| formula | space group | method | total (electronic + ionic) dielectric constant |
|---|---|---|---|
| Ti4Al6NiSe6O30 | P1 | ML-r2SCAN+rVV10 | 12 |
| CdBe4Po4Te | P-1 | ML-r²SCAN | 10 |
| C13H21BrN2O | P-1 | ML-r2SCANh | 3.9 |
| MoNb3Cs3Te8 | P6_3/mmc | ML-r2SCAN and r2SCAN+rVV10 | 15 |
| HgSb | Pbca | ML-r²SCAN | 32 |
| SrGd4Ti4O15 | Pcca | ML-GGA-PBEsol | 62 |
| BaAu2HfS4 | C2/c | ML-HSEsol | 13 |
| TiAlScCaO6 | Pc | ML-r2SCAN+U and HSE06 | 28 |
| RhOF | P2/m | ML-r2SCAN and HSE06 | 9 |
| W5Li2S12 | P2 | ML-r2SCAN and r2SCAN+rVV10 | 10 |
| Sr2Cu2SeSF2 | P4mm | ML-r²SCAN | 13 |
| NaMoO4·3H2O | P6_3mc | ML-r2SCAN and r2SCAN+rVV10 | 6.1 |
| CsGaN4H8 | P4/n | ML-r2SCAN and r2SCAN+rVV10 | 7 |
| H16C12Br2NO | Amm2 | ML-r²SCAN | 3.9 |
| Lu3WO9B | P6_3 | ML-r²SCAN | 15 |
| C20H32CoN6O12 | P-1 | ML-r2SCAN and r2SCAN+rVV10 | 4.3 |